amorphous Sn44W29Hf27 oxide / ML-r2SCAN meta-GGA (remark: a learned potential made the glass) / static dielectric constant: 13.9
Ti<sub>4</sub>P<sub>3</sub>/c-BN (110) / ML-r2SCAN meta-GGA / specific interface energy γ<sub>i</sub>: 3.25 J/m^2
Ag (111)/1L GaSe / ML-r2SCAN+rVV10 / ideal work of separation (unrelaxed): 0.50 J/m^2
Fe<sub>2</sub>Pd (I4/mmm), (101) face / ML-r2SCAN meta-GGA / surface energy γ: 2.11 J/m^2
Te<sub>57</sub>Se<sub>32</sub>As<sub>11</sub> glass / ML-r2SCAN with HSE06's shift (remark: a learned potential made the glass; this method failed a lab check) / estimated band gap energy by the Tauc method: 0.68 eV
amorphous Zr79La19B2 oxynitride with 36% N / ML-r2SCAN with HSE06's shift (remark: a learned potential made the glass; this method failed a lab check) / estimated band gap energy by the Tauc method: 3.27 eV
CaMg<sub>2</sub>Zn<sub>3</sub>CdRh<sub>3</sub> (Fm-3m), neutral zinc vacancy defect, Zn-rich / ML-r2SCAN meta-GGA / E<sub>f</sub>: 1.44 eV
Cs<sub>2</sub>P<sub>3</sub> (001) grown on GaAs (110) / ML-r2SCAN+rVV10 with HSE06 band edges / VBO (Cs<sub>2</sub>P<sub>3</sub> − GaAs): 1.16 eV
Ca<sub>3</sub>Fe<sub>6</sub>GaB<sub>2</sub> (R-3m) / ML-r2SCAN meta-GGA / formation energy from the elements: -0.04 eV/atom
Zr<sub>3</sub>W<sub>3</sub>Pb<sub>2</sub>CN<sub>3</sub> (Amm2) / ML-r2SCAN meta-GGA / formation energy from the elements: -0.77 eV/atom
Li<sub>2</sub>MgSiO<sub>4</sub> (Pc), absolute temperature 300 K / ML-r2SCAN meta-GGA / lattice thermal conductivity without isotope scattering: 15.7 W/mK
rhombohedral InSe (0001) with a Li<sub>2</sub>CN<sub>2</sub> (101) overlayer / ML-r2SCAN+rVV10 (remark: this method failed a lab check) / work of separation: 0.23 J/m^2
InTaS4 (P2/c), S vacancy, in the growth that favours it most / ML-r2SCAN with HSE06 band edges (remark: further charges may be stable) / energy of defect formation with the Fermi level at the gap centre: 0.25 eV
amorphous Y43Si40Al17 oxynitride with 20% N / ML-r2SCAN with HSE06's shift (remark: a learned potential made the glass; this method failed a lab check) / estimated band gap energy by the Tauc method: 4.89 eV
monolayer h-BN on PtTe / ML-r2SCAN+rVV10 / ideal work of separation (unrelaxed): 0.26 J/m^2
Rh2Si2U (No. 139) / ML-r2SCAN meta-GGA / estimated bandgap: 0.00 eV
K<sub>3</sub>VSc<sub>2</sub>O<sub>6</sub> (C2/m) / ML-HSE06 hybrid DFT / estimated bandgap: 3.08 eV
Y<sub>5</sub>NiIr<sub>4</sub> (P4/mmm) / ML-r2SCAN meta-GGA / formation energy from the elements: -0.76 eV/atom
TiO<sub>2</sub>-La<sub>2</sub>O<sub>3</sub>-SiO<sub>2</sub> glass (molar ratio 66.7:23.5:9.9) / an ML model of a learned potential / dens.: 5.06 g/cm³
amorphous SiO2/HfO2 with an oxide layer of 50% Al and 50% P / ML-r2SCAN meta-GGA (remark: a learned potential made the glass; this method failed a lab check; the HfO2 is largely crystalline) / V<sub>th</sub> shift: -0.103 V
RuGa<sub>2</sub> (010) with a cubic GeTe (111) overlayer / ML-r2SCAN+rVV10 (remark: this method failed a lab check) / work of separation: 1.60 J/m^2
Rh2Bi (P-31m) / ML-r2SCAN meta-GGA / estimated bandgap: 0.00 eV
BiScO<sub>3</sub>/Pb<sub>0.5</sub>Sr<sub>0.5</sub>TiO<sub>3</sub>, (001) orientation, at the in-plane lattice constant of SrTiO<sub>3</sub> / an ML model of a dielectric-dependent hybrid + SOC (remark: this method failed a lab check) / CBO (Sr<sub>0.5</sub>Pb<sub>0.5</sub>TiO<sub>3</sub> − BiScO<sub>3</sub>): -0.91 eV
LiLaO3 (R-3) / ML-r2SCAN meta-GGA / high-frequency dielectric constant: 3.84
HfC/Ga<sub>2</sub>AsSb (001) / ML-r2SCAN meta-GGA / specific interface energy γ<sub>i</sub>: 0.95 J/m^2
BiIrO<sub>3</sub> (C2/c), (11-1) face / ML-r2SCAN meta-GGA / surface energy γ: 0.88 J/m^2
Sr<sub>3</sub>SiO (100) grown on Si (110) / ML-r2SCAN+rVV10 with HSE06 band edges / VBO (Sr<sub>3</sub>SiO − Si): 0.51 eV
P21/c Mg3P2O8(011) on F-43m CdSe(110) / ML-r2SCAN+rVV10 with HSE06 band edges / VBO (Mg<sub>3</sub>P<sub>2</sub>O<sub>8</sub> − CdSe): -2.73 eV
InVSe<sub>2</sub> (P-6m2) / ML-r2SCAN+D4 / bulk modulus: 43.3 GPa
BaCu<sub>3</sub>Ta<sub>2</sub>Ru<sub>2</sub>O<sub>12</sub> (Pn-3), (110) face / ML-r2SCAN meta-GGA / surface energy γ: 1.43 J/m^2
Ni<sub>6</sub>C<sub>13</sub>O<sub>12</sub>S<sub>2</sub> (Cc), neutral oxygen vacancy defect, O-rich / ML-r2SCAN+rVV10 / E<sub>f</sub>: 4.61 eV
AlN (P2/m), nickel incorporated on the nitrogen sublattice / ML-r2SCAN with HSE06 band edges (remark: further charges may be stable) / E(0/+1) - E<sub>VBM</sub>: 2.15 eV